crystal & symmetry & theory & transverse contraction ratio \\
\hline
TiNb2Pd & P4mm & ML-r²SCAN & 0.366 \\
Mg6Pd2W & P-62m & ML-r²SCAN & 0.308 \\
Ca₆Be₁₆N & #229 & ML-r²SCAN & 0.171 \\
Ta₁₈Ti₉Ni₄Sn₂ & #12 & ML-r²SCAN & 0.326 \\
H₃₂C₂₇SO₇ & #1 & ML-r²SCAN & 0.305 \\
C₄H₆Cl₂CuN₂O₂ & #7 & ML-r2SCAN+rVV10 & 0.295 \\
Sr₂MnPt₄Ga₃ & #115 & ML-r²SCAN & 0.394 \\
HfAgSi & #63 & ML-r²SCAN & 0.289 \\
Ir₂GeSn & #225 & ML-r²SCAN & 0.403 \\
Fe₇Co₃ & #187 & ML-r²SCAN & 0.302 \\
Sc₂Mn₄Zn₃C₃ & #15 & ML-r²SCAN & 0.206 \\
Zr₂BiSb₃ & #115 & ML-r²SCAN & 0.280 \\
SrYGe₃ & #63 & ML-r²SCAN & 0.316 \\
NiAu₂ScO₆ & #8 & ML-r2SCAN+U & 0.332 \\
Sr4Ta2O9 & P-3c1 & ML-r²SCAN & 0.335 \\
Mn₈AlB₂P₃Pt₆ & #127 & ML-r²SCAN & 0.302 \\
SiH₁₁CO₇ & #74 & ML-r²SCAN & 0.322 \\
Ca6Ti6B6Pd4C5 & C2/m & ML-r²SCAN & 0.275 \\
Hf₇Te & #225 & ML-r²SCAN & 0.307 \\
Pt₃Mg₂Ag₄ & #12 & ML-r²SCAN & 0.357 \\
P₂Tl₄S₉ & #11 & ML-r2SCAN+rVV10 & 0.332 \\
YIrPO₆ & #163 & ML-r²SCAN & 0.315 \\
Ag₃Zn₄Si₄ & #71 & ML-r²SCAN & 0.379 \\
Sc₂MnAl₈ & #123 & ML-r²SCAN & 0.181 \\
Ta2FeBiIr2Zn2 & P-4m2 & ML-r²SCAN & 0.382 \\
BaPdZnGa₂ & #123 & ML-r²SCAN & 0.281 \\
NdRhAs & P4mm & ML-r²SCAN & 0.346 \\
La₂Nd₂InSi₃ & #9 & ML-r²SCAN & 0.241 \\
Mg₂PtZn & #123 & ML-r²SCAN & 0.318 \\
BaCoRhSn & #216 & ML-r²SCAN & 0.326 \\
Rb(H₂SF₄)(HSF₄) & #14 & ML-r²SCAN & 0.307 \\
Y₃Pt₃Zn₂Al & #38 & ML-r²SCAN & 0.366 \\